Values estimated by a neural network for possibly hypothetical materials (not calculations).

With ML-hybrid DFT (HSE06), we obtain for Li4Ag2MnCl8 (C2/m) a predicted band gap of 4.5 eV.